Surrogate-model predictions

According to ML-predicted hybrid DFT (HSE06), N_O–Zn_Zr in monoclinic ZrO₂ has a binding energy of the complex for Fermi level at the conduction band minimum (> 0 is attractive) of -0.44 eV.